Neural-network predictions for possibly hypothetical materials:

| crystal | space group | case | functional | remark | result |
|---|---|---|---|---|---|
| AgMgGaTe<sub>3</sub> | #122 | - | ML-HSE06 | - | predicted band-gap energy 1.68 eV |
| YZnAsO | #129 | Hf-for-Y substitution (Hf<sub>Y</sub>) | ML-r²SCAN with HSE06 band edges | further charges may be stable | (+1/0) thermodynamic transition level above the valence band edge 1.50 eV |
| CaMg4Sn5 | P4/mmm | - | ML-r²SCAN | - | modulus of rigidity (G) 13.0 GPa |
| PbPr2O4 | I-42d | - | ML-r²SCAN+rVV10 | without LO-TO splitting | maximum zone-center phonon frequency (no LO-TO splitting) 508 1/cm |
| Sr<sub>6</sub>Pr<sub>4</sub>Y<sub>15</sub> | #51 | - | ML-r²SCAN | - | intrinsic resistivity at 300 K 173 μΩ·cm |
| gallium nitride channel with an a-Lu<sub>0.7</sub>La<sub>0.3</sub>O<sub>1.5</sub> dielectric | - | - | ML-r²SCAN with hybrid band edges | a learned potential made the glass; this method failed a lab check | conduction-band offset ΔE<sub>c</sub> (insulator relative to the semiconductor) 1.51 eV |
| amorphous 63.2SnO<sub>2</sub>–29Nb<sub>2</sub>O<sub>5</sub>–7.7CaO (mol%) | - | - | ML-r²SCAN+rVV10 | a learned potential made the glass | density ρ 5.39 g/cm3 |
| CaTi<sub>2</sub>O<sub>5</sub> | #55 | Ce-for-Ca substitution (Ce<sub>Ca</sub>) | ML-HSE06 | further charges may be stable | (+1/0) thermodynamic transition level above the valence band edge 4.07 eV |
| bilayer NaNb2S4 | - | - | ML-r²SCAN+rVV10 | this method failed a lab check | work of separation W<sub>sep</sub> 0.370 J/m² |
| zirconium | #194 | dilute Mo solute | ML-r²SCAN | - | heat of solution with respect to the pure elemental solute 1.24 eV |
| Hg<sub>3</sub>C<sub>3</sub>Cl<sub>2</sub> | #63 | - | ML-HSE06 | - | predicted band-gap energy 1.58 eV |
| Mg<sub>2</sub>CrTa<sub>2</sub>O<sub>8</sub> | #2 | - | ML-r²SCAN+U | - | E<sub>f</sub> -2.97 eV per atom |
| Nb<sub>3</sub>CAs | #63 | - | ML-r²SCAN | - | bulk modulus B 213 GPa |
| interface of β-Al<sub>0.5</sub>In<sub>0.25</sub>Ga<sub>1.25</sub>O<sub>3</sub> with β-(Al<sub>0.625</sub>Ga<sub>0.375</sub>)<sub>2</sub>O<sub>3</sub> on β-Ga<sub>2</sub>O<sub>3</sub>(001) | - | - | an ML model of a dielectric-dependent hybrid+SOC | this method failed a lab check | valence-band offset (first layer minus the second layer) 0.25 eV |
| amorphous 34.2Al<sub>2</sub>O<sub>3</sub>–45.6SiO<sub>2</sub>–20.1MgO (mol%) | - | - | ML-r²SCAN | a learned potential made the glass | form. energy -3.02 eV per atom |
| BO<sub>2</sub> (100) surface | #33 | - | ML-r²SCAN | - | ionization potential 8.60 eV |
| orthorhombic dimolybdenum carbide (010) contact on hexagonal CaAgP (10-10) | - | - | ML-r²SCAN+rVV10 with HSE06 band edges | this method failed a lab check | n-type Schottky barrier -0.06 eV |
| Al<sub>26</sub>BP<sub>27</sub> | #216 | interstitial P (P<sub>i</sub>) | ML-HSE06 | further charges may be stable | (0/-1) thermodynamic transition level above the valence band edge 1.44 eV |
| MnAu3Al | Cmcm | - | ML-r²SCAN | - | intraband plasma frequency 5.47 eV |
| Ca<sub>4</sub>PtIr<sub>3</sub>O<sub>14</sub> | #53 | neutral missing O atom (v<sub>O</sub>), under oxygen-rich conditions | ML-r²SCAN | - | defect formation enthalpy ΔH<sub>f</sub> 1.39 eV |
| ordered Zn<sub>1.5</sub>Mg<sub>1.5</sub>Mn<sub>4</sub> | #71 | - | ML-r²SCAN | - | intraband plasma frequency 2.43 eV |
| MgY contact to SiGe (110) | - | - | ML-r²SCAN | - | interface energy -1.27 J/m² |
| Ca<sub>3</sub>Ga<sub>4</sub>Cr<sub>2</sub>O<sub>12</sub> | #156 | - | ML-r²SCAN+U | - | electron effective mass m* 0.50 m₀ |
| Hf<sub>4</sub>NbN<sub>5</sub> (31-2) surface | #12 | - | ML-r²SCAN | - | surface formation energy 1.58 J/m² |
| Na<sub>3</sub>LiMo<sub>6</sub>Se<sub>8</sub> (01-12) surface | #148 | - | ML-r²SCAN+rVV10 | - | surface formation energy 0.56 J/m² |
| a-Ni<sub>5</sub>Se<sub>54</sub>S<sub>41</sub> | - | - | ML-r²SCAN with HSE06's shift | a learned potential made the glass; this method failed a lab check | predicted E<sub>Tauc</sub> 1.62 eV |
| amorphous Si92Ba5Zr3 oxide | - | - | ML-r²SCAN+rVV10 | a learned potential made the glass | Young's modulus E 63 GPa |
| BiCrTeO<sub>6</sub> | #163 | - | ML-r²SCAN+U and HSE06 | - | static dielectric constant 22.0 |
| SrY<sub>2</sub>Ag<sub>3</sub> | #123 | - | ML-r²SCAN | - | predicted band-gap energy 0.00 eV |
| amorphous SiO2/HfO2 with an oxide layer of 75% Sm and 25% Pm | - | - | ML-r²SCAN | a learned potential made the glass; this method failed a lab check; the HfO2 is largely crystalline | ΔV<sub>T</sub> -0.512 V |
| amorphous Si54La46 oxynitride with 26% N | - | - | ML-r²SCAN | a learned potential made the glass | predicted bandgap with tail states 3.34 eV |
| titanium carbosilicide (10-10) surface | #194 | - | ML-r²SCAN | - | surface formation energy 2.08 J/m² |